Surrogate-model predictions

Within ML-r2SCAN+rVV10, CuZn(110) in contact with rock salt-type VN(001) (remark: this method has passed no lab check, and failed one on pairs that react) is found to have an ideal work of separation of 1.5 J m-2. cubic Ca(100) on a fcc Pd(100) substrate was studied in ML-r2SCAN+rVV10, where its ideal work of separation equals 3.4 J m-2. tetragonal CuAl2(101) on a tetragonal TiAl3(001) substrate was studied in ML-r2SCAN+rVV10, where its ideal work of separation equals 3 J m-2. fcc Cu(100) on a tetragonal ZnSnAs2(100) substrate was studied in ML-r2SCAN+rVV10 (remark: this method failed a lab check: work of separation), where its ideal work of separation equals 1.9 J m-2. orthorhombic ScAlN2(010) [wurtzite (10-10)] on a tetragonal Ba2OTe(001) substrate was studied in ML-r2SCAN+rVV10, where its ideal work of separation equals 1.3 J m-2. Within ML-r2SCAN+rVV10, tetragonal FePd(101) on a tetragonal YSi2(101) substrate is found to have an ideal work of separation of 2.9 J m-2. Within ML-r2SCAN+rVV10, cubic TiC(100) on a rhombohedral B6P(10-11) substrate (remark: this method failed a lab check: work of separation) is found to have an ideal work of separation of 2.4 J m-2. Within ML-r2SCAN+rVV10, trigonal ZrTe2(0001) on a rhombohedral RbHoO2(10-14) substrate (remark: this method failed a lab check: work of separation) is found to have an ideal work of separation of 0.4 J m-2.